Surrogate-model predictions for known or invented materials

According to ML-GGA-PBEsol, SrMg2Fe2Cu2P4 (I4mm) has a states at Fermi level of 0.425 per eV per atom.
According to ML-r²SCAN, Ca3Au2Zn3 (Cmcm) has a cohesive energy of 2.72 eV/atom.